Estimates, from a fitted model

# ML-estimated heat conductivity [W m⁻¹ K⁻¹]; ML-estimated bulk modulus [GPa]; ML-estimated highest optical phonon frequency [cm⁻¹]; ML-estimated melting point T_m [kelvin]; ML-estimated Debye temperature θ_D [K]
Zr1.12Ir0.49Ru0.49Sb0.9, 4.86, 159, 246, 1900, 255
Ba2TiS3.92Se0.08, 0.84, 35.7, 467, 1500, 224
RbY0.9Ho0.1Te2, 1.45, 29.4, 164, 1600, 185
Tm3SbS7 (Fm-3m), 0.88, 66, 363, 1500, 269
As2Ca8O13, 3.03, 101, 804, 2000, 491
Zn2Sn (Fm-3m), 52, 57, 151, 600, 238
KAg9Te5, 0.211, 43.8, 175, 1100, 138
PS3, 3.54, 9.8, 616, 510, 204
HoSiTe3, 1.24, 28.0, 472, 1300, 168
Ba0.05Eu0.95TiO3, 3.67, 182, 586, 2200, 529
HgAsI5, 0.408, 12.3, 200, 480, 101
Zr2AsSe, 10.4, 120, 267, 2300, 363
Cs2NaLaI6, 0.416, 11.9, 151, 900, 108
OsRuAs4, 11.5, 161, 327, 1500, 433
Cd0.65Zn0.35Te, 2.47, 44.0, 175, 1300, 178
Cu4Cd2As5, 9.6, 71, 254, 880, 225
ordered RbSe1.5Te0.5, 0.52, 12.9, 233, 750, 135
LiY0.97Er0.03F4, 5.3, 82, 467, 1100, 426
RbAg5Te3 (P42/mnm), 0.190, 35.2, 168, 1000, 139
KHCl2, 1.74, 15.1, 1307, 490, 229
ZnEuO2, 3.26, 112, 456, 1800, 350
Sr5La3ClO9, 1.53, 85, 556, 2200, 348
AgAsO2, 1.17, 40.2, 744, 810, 228
KNb2Cl11, 0.86, 11.7, 406, 560, 169
Li2YbLuF8 (I41/a), 2.87, 80, 552, 1300, 371
KCl0.8Br0.2, 3.64, 17.6, 158, 1000, 214
Al2Rh, 43.8, 149, 383, 1700, 467
KLi5Te3, 2.50, 23.4, 338, 1200, 246
Zr2Fe2O7, 5.6, 190, 713, 2000, 562
Ge0.78Sn0.22O2, 25.2, 229, 883, 1500, 662
BaSbF7, 1.74, 35.5, 645, 890, 263
KLa2O2F3, 3.01, 73, 514, 1800, 333